Crystal	Symmetry	System	Theory	Remark	Result
VPbRbS4	P21/m, no. 11	temperature: 300	ML-r2SCAN+rVV10	-	isotropic average of the lattice thermal conductivity tensor at 300 K without isotopic disorder (phonon Boltzmann equation, r2SCAN meta-GGA) 0.49 W/(m K)
amorphous Ti75Ba25 oxide	-	-	ML-r²SCAN	a learned potential made the glass	low-frequency dielectric constant 22.7